Crystal & Symmetry & Method & Remark & Result \\
\hline
Pd8As2S & C2/m & ML-DFT-r2SCAN & - & real part of the relative permittivity at 633 nm -1.4 \\
CaBaAgSn & F-43m & ML-DFT-r2SCAN & - & Young's modulus 41.9 GPa \\
ArZr$_{3}$Sn$_{3}$Pd$_{3}$ & F$\bar{4}$3m & ML-DFT-r2SCAN & - & highest thickness-shear piezoelectric coupling K² 0.1 % \\
Y$_{24}$Cu$_{20}$NiRh$_{3}$ & C2/c & ML-DFT-r2SCAN & - & solar absorptance α$_{s}$ (opaque) 40.0 % \\
Au$_{2}$PtZn$_{6}$ & P6/mmm & ML-DFT-r2SCAN & - & figure of merit ρλ along the optimal transport axis 10.2 ×10⁻¹⁶ Ω m² \\
cubic Ir(110) contact on tetragonal AcOBr(001) & - & ML-r²SCAN+rVV10 with HSE06 band edges & this method failed a lab check & Φ$_{Bp}$ 3.29 eV \\
CaYCu$_{2}$ & Amm2 & ML-DFT-r2SCAN & - & universal elastic anisotropy index 0.60 \\
NaYMgTeSe$_{2}$ & R3m & ML-r²SCAN+rVV10 & - & energy distance from the lowest conduction band to the next 0.75 eV \\